| formula | theory | remark | Schottky barrier to the conduction band [eV] |
|---|---|---|---|
| NbSi2(10-10) (P6222) contact on GaBP2(001) (P-4m2) [zincblende (100)] | ML-r²SCAN+rVV10 with HSE06 band edges | this method failed a lab check | 1.0 |
| Tm(0001) (P63/mmc) contact on YNiSb(100) (F-43m) | ML-r²SCAN+rVV10 with HSE06 band edges | this method failed a lab check; 4f levels left out | 0.2 |
| IrSi(010) (Pnma) contact on TiO2(101) (I41/amd) | ML-r²SCAN+rVV10 with HSE06 band edges | this method failed a lab check | 0.1 |
| YSb(100) (Fm-3m) contact on YOF(0001) (R-3m) | ML-r²SCAN+rVV10 with HSE06 band edges | this method failed a lab check | 2.1 |
| Sc2C(0001) (P-3m1) contact on SrWO4(001) (I41/a) | ML-r²SCAN+rVV10 with HSE06 band edges | this method failed a lab check | 0.7 |
| CuAl(10-1) (C2/m) contact on La2O2S(0001) (P-3m1) | ML-r²SCAN+rVV10 with HSE06 band edges | this method failed a lab check | 0.9 |
| LaPd3(111) (Pm-3m) contact on InGaZnO4(11-20) (R3m) | ML-r²SCAN+rVV10 with HSE06 band edges | this method failed a lab check | 0.1 |
| Ni5Ge3(100) (C2) contact on Si(111) (Fd-3m), coincidence cell 2 | ML-r²SCAN+rVV10 with HSE06 band edges | this method failed a lab check | 0.5 |
| NbPd3(112) (I4/mmm) contact on BaTiO3(100) (Amm2) | ML-r²SCAN+rVV10 with HSE06 band edges | this method failed a lab check | 0.3 |
| Ni3C(01-12) (R-3c) contact on SrHfO3(001) (Pnma) | ML-r²SCAN+rVV10 with HSE06 band edges | this method failed a lab check | 2.2 |
| Pb(110) (Fm-3m) contact on Ba2OTe(001) (P4/nmm) | ML-r²SCAN+rVV10 with HSE06 band edges | this method failed a lab check | 0.9 |
| Au(111) (Fm-3m) contact on NaCl(100) (Fm-3m) | ML-r²SCAN+rVV10 with HSE06 band edges | this method failed a lab check | 3.6 |
| ThTe(111) (Pm-3m) contact on ZnS(10-10) (P63mc) [4H polytype] | ML-r²SCAN+rVV10 with HSE06 band edges | this method failed a lab check | 0.9 |
| Ag(111) (Fm-3m) contact on Cu2CdSiTe4(001) (I-42m) | ML-r²SCAN+rVV10 with HSE06 band edges | this method failed a lab check | 0.4 |
| MoSi2(101) (I4/mmm) contact on K3Sb(10-11) (P63/mmc) | ML-r²SCAN+rVV10 with HSE06 band edges | this method failed a lab check | 0.0 |
| Ta2Se(001) (P4/nmm) contact on 4H SiC(0001)A, coincidence cell 3 | ML-r²SCAN+rVV10 with HSE06 band edges | this method failed a lab check | 1.4 |
| IrSi(011) (Pnma) contact on InBO3(10-11) (R-3c) | ML-r²SCAN+rVV10 with HSE06 band edges | this method failed a lab check | 1.0 |
| TaO2(110) (P42/mnm) contact on CaS(100) (Fm-3m) | ML-r²SCAN+rVV10 with HSE06 band edges | this method failed a lab check | 1.0 |
| V5Si3(110) (I4/mcm) contact on ZnF2(101) (P42/mnm), coincidence cell 2 | ML-r²SCAN+rVV10 with HSE06 band edges | this method failed a lab check | 1.3 |
| Ti2AlN(0001) (P63/mmc) contact on AlWO4(20-1) (C2/m) | ML-r²SCAN+rVV10 with HSE06 band edges | this method failed a lab check | 0.4 |
| Au(111) (Fm-3m) contact on MoO3(100) (Pnma) | ML-r²SCAN+rVV10 with HSE06 band edges | this method failed a lab check | 0.3 |
| Ag(100) (Fm-3m) contact on GeSe(100) (Pnma) | ML-r²SCAN+rVV10 with HSE06 band edges | this method failed a lab check | 0.5 |
| ThNi2(0001) (P6/mmm) contact on SnF4(001) (I4/mmm) | ML-r²SCAN+rVV10 with HSE06 band edges | this method failed a lab check | -0.1 |
| Co2B(101) (I4/mcm) contact on MgAl2O4(100) (Fd-3m) | ML-r²SCAN+rVV10 with HSE06 band edges | this method failed a lab check | 3.3 |